Surrogate-model predictions

Compound, Space group, System, Theory, Result
4H-SiC, P63mc, F on C's site next to Y on C's site, surrogate hybrid DFT (HSE06), pair binding energy (isolated defects minus complex) for (F_C-Y_C)^{×} formed from F_C^{•} + Y_C′ 2.23 eV
monoclinic gallium oxide, -, In–C defect pair (In_Ga–C_Ga), ML-hybrid DFT (HSE06), pair binding energy (isolated defects minus complex) for neutral defects 0.21 eV
α-quartz silica, P3221, Y–As defect pair (Y_Si–As_Si), ML-estimated hybrid DFT (HSE06), pair binding energy (isolated defects minus complex) for (As_Si-Y_Si)^{•} formed from As_Si^{•} + Y_Si^{×} 0.75 eV
monoclinic ZrO2, P21/c, Cd on Zr's site next to interstitial Cu, ML-predicted hybrid DFT (HSE06), pair binding energy (isolated defects minus complex) for (Cd_Zr-Cu_i)^{•} formed from Cd_Zr′ + Cu_i^{••} 1.28 eV
α-Al2O3, R-3c, F on O's site next to P on O's site, ML-hybrid DFT (HSE06), pair binding energy (isolated defects minus complex) for (F_O-P_O)^{••••} formed from F_O^{•} + P_O^{•••} -0.67 eV
cubic indium oxide, -, Y–Al defect pair (Y_In–Al_In), ML-hybrid DFT (HSE06), pair binding energy (isolated defects minus complex) for (Al_In-Y_In)^{•} formed from Al_In^{•} + Y_In^{×} 0.15 eV
monoclinic hafnium oxide, P21/c, Sr–Be defect pair (Sr_Hf–Be_Hf), ML-hybrid DFT (HSE06), pair binding energy (isolated defects minus complex) for (Be_Hf-Sr_Hf)′ formed from Be_Hf^{×} + Sr_Hf′ 2.15 eV
gallium nitride, -, Co–Ca defect pair (Co_i–Ca_Ga), ML-predicted hybrid DFT (HSE06), pair binding energy (isolated defects minus complex) for Fermi level at the valence band maximum 1.27 eV